However they are worded, all statements below give machine-learned estimates of the named method's results, not calculations or measurements. Some random noise has been added.

Estimated r2SCAN predicts the interfacial work of separation (both surfaces relaxed, impurity retained by the one that binds it more strongly) for a film of W(110) on orthorhombic perovskite-type CaZrO3(001) with F at a coverage of 2/3 ML at the interface (remark: not checked against measurements) to be 1.49 J/m².
Checked the estimated HSE06 incremental interstitial binding energy for Ge containing the Al interstitial attached to a vacancy with one Zn on neighbouring lattice sites (remark: all defects neutral) and got 4.8 eV.
If you need the work of separation for the Pt(111)/Ti-ended Ti2AlC(0001) (211 MAX structure) junction incorporating a sheet density of 1.1e15 O atoms per cm² (remark: this method has passed no lab check, and failed one on pairs that react), estimated r2SCAN+rVV10 gives about 0.8 J/m2.
The interstitial trapping energy that estimated HSE06 assigns to a vacancy with four Mg on neighbouring lattice sites in Si (Fd-3m) after capturing the Na interstitial (remark: all defects neutral) is 1.7 eV.
The estimated r2SCAN number for the interfacial segregation energy of an interface between Cd (hcp) and SiGe(110) containing an extra Sc atom between lattice sites (remark: an idealized interface) is about -2.03 eV.
In estimated r2SCAN, the segregation energy (final minus initial energy as the dopant leaves the semiconductor interior for the best interface site) associated with Ca (fcc) on SiGe(001) with the F_i defect at the interface (remark: an idealized interface) is -4.0 eV.
Note on an interstitial Zr atom adjacent to a single Sn atom replacing Zn in ZnO (P63mc): pair binding strength (energy by which the neutral pair lies below its separate neutral constituents) with estimated HSE06 is -0.1 eV.
